Machine-learning estimates, not calculations

Crystal, Space group, System, Functional, Remark, (+/2+) CTL above the VBM [eV]
monoclinic HfO2, #14, Mn interstitial defect next to a vanadium interstitial defect, surrogate HSE06 hybrid DFT, shallow levels aren't counted, 3.36